Values estimated by a neural network for possibly hypothetical materials (not first-principles results):

Q: What does ML-r²SCAN give for Bi4MnS7 (No. 12)?
A: The maximum magnetic moment on an individual atom is 4 Bohr magnetons.

Task: estimate the ML-r²SCAN+rVV10 result for FeSi2Sb (No. 12).
Answer: maximum magnetic moment on an individual atom 1.3 Bohr magnetons